Machine-learning estimates for known or invented materials

| Compound | Space group | Method | Ordinary refractive index at 589 nm |
|---|---|---|---|
| BaNaSb | P63/mmc, No. 194 | ML-r2SCAN+rVV10 shifted to the HSE06 gap | 3.9 |
| KN3 | I4/mcm, No. 140 | ML-r2SCAN shifted to the HSE06 gap | 1.8 |
| GaBiO3 | P4mm, No. 99 | ML-r2SCAN shifted to the HSE06 gap | 2.4 |
| SnScO2F | P4mm, No. 99 | ML-r2SCAN shifted to the HSE06 gap | 2.2 |
| kesterite ZnCu2GeSe4 | - | ML-r2SCAN shifted to the HSE06 gap | 3.4 |
| Co8MgHf3F24 | P-3m1, No. 164 | ML-r2SCAN+rVV10 shifted to the HSE06 gap | 1.6 |
| Bi2S3 | P-3m1 | ML-r2SCAN+rVV10 shifted to the HSE06 gap | 4.4 |
| Sr3Fe2B3Au3O15 | P42/mmc, No. 131 | ML-r2SCAN+U shifted to the HSE06 gap | 2.1 |
| GdTaO4 | I41/a | ML-r2SCAN shifted to the HSE06 gap | 2.1 |
| VNbAg6Se8 | P-4m2, No. 115 | ML-r2SCAN+rVV10 shifted to the HSE06 gap | 3.0 |
| ScSrLiF6 | P-31c, No. 163 | ML-r2SCAN+U shifted to the HSE06 gap | 1.4 |
| GeBiO2At | I4mm, No. 107 | ML-r2SCAN shifted to the HSE06 gap with spin–orbit coupling | 3.5 |
| SnK2F6 | P-3m1, No. 164 | ML-r2SCAN shifted to the HSE06 gap | 1.4 |
| SnAg2F6 | P-3m1, No. 164 | ML-r2SCAN shifted to the HSE06 gap | 1.6 |
| Tl3MgCd2Cl9 | I4/m | ML-r2SCAN+U+rVV10 shifted to the HSE06 gap | 2.0 |
| K2CsSbS4 | I-42m, No. 121 | ML-r2SCAN+rVV10 shifted to the HSE06 gap | 2.1 |
| SO3 | P63, No. 173 | ML-r2SCAN shifted to the HSE06 gap | 1.6 |
| Fr2Ge(NH2)6 | P-3 | ML-r2SCAN shifted to the HSE06 gap | 1.7 |
| HfH2Se | R3m, No. 160 | ML-r2SCAN shifted to the HSE06 gap | 3.3 |
| MnFeBi2At2O4 | I4mm | ML-r2SCAN shifted to the HSE06 gap | 3.3 |
| K2I4O11 | P-6, No. 174 | ML-r2SCAN shifted to the HSE06 gap | 2.0 |
| Sr3GeTc2N6 | P-3m1, No. 164 | ML-r2SCAN shifted to the HSE06 gap | 3.6 |
| KClF6 | R-3, No. 148 | ML-r2SCAN shifted to the HSE06 gap | 1.8 |
| HgB2Se4 | I-4, No. 82 | ML-r2SCAN+rVV10 shifted to the HSE06 gap | 3.2 |